ML estimates for known or invented materials.

formula & functional & remark & Ec − EF at the interface [eV] \\
\hline
Mo5Si3(100) [I4/mcm] contact to Ba3P4(110) [Fdd2] & ML-r²SCAN+rVV10 with HSE06 band edges & this method failed a lab check & 0.31 \\
Fm-3m Ag(110) on P-3m1 SrZn2As2(10-11) & ML-r²SCAN+rVV10 with HSE06 band edges & this method failed a lab check & 0.67 \\
VIr3(110) [Pm-3m] contact to K2Te(110) [Fm-3m], fit 3 & ML-r²SCAN+rVV10 with HSE06 band edges & this method failed a lab check & 0.67 \\
Ca(111) [Fm-3m] contact to AgCuS(010) [Cmcm] & ML-r²SCAN+rVV10 with HSE06 band edges & this method failed a lab check & 0.24 \\
Im-3m Na(110) on C2/c Ba2ZnO3(001) & ML-r²SCAN+rVV10 with HSE06 band edges & this method failed a lab check & 0.73 \\
RuB2(110) [Pmmn] contact to AlN(0001)A [P63mc], fit 2 & ML-r²SCAN+rVV10 with HSE06 band edges & this method failed a lab check & 2.75 \\
P63/mmc V2AlC(0001) on R-3m Bi2Te3(0001) & ML-r²SCAN+rVV10 with HSE06 band edges & this method failed a lab check & -0.70 \\
Cu(100) [Fm-3m] contact to Cu2CdSnS4(001) [I-42m] & ML-r²SCAN+rVV10 with HSE06 band edges & this method failed a lab check & 0.16 \\